Surrogate-model predictions for possibly hypothetical materials (not first-principles results):

| Compound | Symmetry | System | Method | Ionization potential [eV] |
|---|---|---|---|---|
| cubic Ra2BiYO6 | Fm-3m, cubic | (311)-oriented surface | ML-DFT-r2SCAN | 4.14 |
| orthorhombic SiO(SO3) | Pna21, orthorhombic | (010)-oriented surface | ML-r2SCAN+rVV10 | 7.48 |